ML estimates

compound; symmetry; case; method; remark; (+/0) defect level above the top of the valence band [eV]
CdS (cadmium sulfide); Fm-3m, cubic; dysprosium on the cadmium site; ML-HSE06 hybrid DFT; "further charges may be stable; 4f levels left out"; 1.22